Neural-network predictions for real and hypothetical materials (not first-principles results).

compound & symmetry & method & remark & result \\
\hline
Ba$_3$RuAg & Cmcm & ML-r2SCAN+rVV10 & - & bulk modulus 19 GPa \\
Ru$_2$CuAl$_3$ & Cmmm & ML-DFT (r2SCAN) & - & phonon-limited resistivity at 300 K 8 μΩ cm \\
amorphous 40ZnO-25SiO$_2$-20WO$_3$-15GeO$_2$ (mol%) & - & ML-r2SCAN+rVV10 & a learned potential made the glass & formation energy -2.2 eV/atom \\
amorphous 33.3In$_2$O$_3$-36SiO$_2$-30.7ZnO (mol%) & - & ML-DFT (r2SCAN) & a learned potential made the glass & static dielectric constant 12 \\
K$_3$Ca$_2$NpSe$_6$ & C2/m & ML-r2SCAN+rVV10 & - & formation energy -1.8 eV/atom \\
Ca$_3$ScTiZnAg$_4$ & R3m & ML-DFT (r2SCAN) & - & bulk modulus 54 GPa \\
In$_{0.75}$Al$_{0.25}$As$_{0.375}$P$_{0.625}$/AlAs$_{1-x}$Sb$_x$ (x = 0.25) heterostructure grown on InP(110) & - & ML-HSE06 with spin–orbit coupling & this method failed a lab check & electron barrier from the first layer into the second 0.4 eV \\
(001) ErSc$_3$ surface & C2/m & ML-DFT (r2SCAN) & - & work function 3.3 eV \\